rhombohedral VLa2Te2 (R-3m, #166); ML-r2SCAN; E_f: -1.21 eV per atom
tetragonal Zr7AlV29Ru35W2 (P4mm, #99); ML-r2SCAN; E_f: -0.39 eV per atom